Machine-learning estimates for known or invented materials (not calculations)

[ML-HSEsol] Cs₂CaMg₃Cd₂GeP₆ in P1: optical dielectric constant = 6.90
[ML-HSE06] MgInBO₄ in Cmcm: low-frequency dielectric constant = 11.3
[ML-r2SCAN] Sc3Zn4Ge2 in P-62m: ΔHf = -0.61 eV per atom
[ML-r²SCAN+rVV10] amorphous Lu47Pb44Si9 oxide (remark: a learned potential made the glass): Young's modulus E = 56 GPa